A fitted model's guesses for possibly hypothetical materials:

Task: estimate the ML-r2SCAN+rVV10 result for InLiSiSe4 (I-4, #82) (remark: without LO-TO splitting).
Answer: highest optical phonon frequency at Γ 453 cm^-1

Q: What does ML-r2SCAN+rVV10 give for C8H18N4O3 (C2/c, #15) (remark: without LO-TO splitting)?
A: The highest optical phonon frequency at Γ is 3323 cm^-1.